Machine-learning estimates, not calculations

surrogate HSE06 run on alpha-aluminum oxide (#167), Si incorporated on the Al sublattice adjacent to Ni at an interstitial site (remark: shallow levels aren't counted) finished: transition level ε(2+/+) measured from the VBM = 3.75 eV
ML-HSE06 run on monoclinic HfO2 (P21/c), interstitial K next to interstitial O (remark: shallow levels aren't counted) finished: transition level ε(2+/+) measured from the VBM = 0.61 eV